{"formula": "Ti11V2Te4C2N2", "sg": "P63mc", "xc": "ML-PBEsol", "shear modulus [GPa]": 88}
{"formula": "Ti3Nb2CN4", "sg": "C2/m", "xc": "ML-r2SCAN", "shear modulus [GPa]": 188}
{"formula": "AgGa4Al3", "sg": "C2/m", "xc": "ML-r2SCAN", "shear modulus [GPa]": 16.1}
{"formula": "Ru4C", "sg": "R-3c", "xc": "ML-PBEsol", "shear modulus [GPa]": 168}
{"formula": "SrLa2Rh", "sg": "R3m", "xc": "ML-r2SCAN", "shear modulus [GPa]": 9.2}
{"formula": "Ce3TiMo4", "sg": "P4/mmm", "xc": "ML-r2SCAN", "shear modulus [GPa]": 31.7}
{"formula": "Zr8Rh", "sg": "I4/mmm", "xc": "ML-r2SCAN", "shear modulus [GPa]": 25.2}
{"formula": "Zr3WC4", "sg": "Cmmm", "xc": "ML-r2SCAN", "shear modulus [GPa]": 197}
{"formula": "GaSiAsSe", "sg": "P-6m2", "xc": "ML-r2SCAN", "shear modulus [GPa]": 18.2}
{"formula": "Ba6Au2O", "sg": "P21/c", "xc": "ML-r2SCAN", "shear modulus [GPa]": 7.5}
{"formula": "HgZn2Te3", "sg": "Cmc21", "xc": "ML-r2SCAN+rVV10", "shear modulus [GPa]": 20.2}
{"formula": "Mn2Zn4Pd3Cl6O11", "sg": "Pbam", "xc": "ML-r2SCAN+U", "shear modulus [GPa]": 29.5}
{"formula": "CaPb2SnTe4", "sg": "P4/mmm", "xc": "ML-r2SCAN+rVV10", "shear modulus [GPa]": 27.1}
{"formula": "Cu6Be17Ga", "sg": "R3m", "xc": "ML-r2SCAN", "shear modulus [GPa]": 124}
{"formula": "NbNi15Al4", "sg": "P4/mmm", "xc": "ML-r2SCAN", "shear modulus [GPa]": 105}
{"formula": "YMg2Au4Al", "sg": "R-3m", "xc": "ML-r2SCAN", "shear modulus [GPa]": 30.9}
{"formula": "CrTi3Se6S2", "sg": "R-3m", "xc": "ML-r2SCAN+rVV10", "shear modulus [GPa]": 18.6}
{"formula": "YHf2O5", "sg": "Cc", "xc": "ML-r2SCAN+U", "shear modulus [GPa]": 79}
{"formula": "RbCeZnSe3", "sg": "Cmcm", "xc": "ML-r2SCAN+rVV10", "shear modulus [GPa]": 16.1}
{"formula": "Zr2Co17Si11", "sg": "P4/mmm", "xc": "ML-r2SCAN", "shear modulus [GPa]": 122}
{"formula": "Ac2Gd3V10Ag5O35", "sg": "P63/mmc", "xc": "ML-r2SCAN", "shear modulus [GPa]": 25.8}
{"formula": "Cu2Ga5Ti2", "sg": "P-1", "xc": "ML-r2SCAN", "shear modulus [GPa]": 61}
{"formula": "TaRu5", "sg": "P-62m", "xc": "ML-r2SCAN", "shear modulus [GPa]": 147}
{"formula": "NiMgAl4", "sg": "R-3m", "xc": "ML-PBEsol", "shear modulus [GPa]": 45.2}
{"formula": "ScNi2Al4", "sg": "Pnma", "xc": "ML-r2SCAN", "shear modulus [GPa]": 66}
{"formula": "Ti3Pd2AuBN2", "sg": "P3m1", "xc": "ML-r2SCAN", "shear modulus [GPa]": 86}
{"formula": "AgTa4Te8", "sg": "R-3m", "xc": "ML-r2SCAN+rVV10", "shear modulus [GPa]": 23.1}
{"formula": "LaRhMg", "sg": "P4/nmm", "xc": "ML-r2SCAN", "shear modulus [GPa]": 21.5}
{"formula": "AlGa3S4", "sg": "Cmce", "xc": "ML-r2SCAN+rVV10", "shear modulus [GPa]": 21.1}
{"formula": "Pb27In8MnS36", "sg": "Pmm2", "xc": "ML-r2SCAN+rVV10", "shear modulus [GPa]": 26.6}
{"formula": "CeNi2GeN", "sg": "Cmcm", "xc": "ML-r2SCAN", "shear modulus [GPa]": 73}
{"formula": "Th2Ga2GeSi", "sg": "Amm2", "xc": "ML-r2SCAN", "shear modulus [GPa]": 54}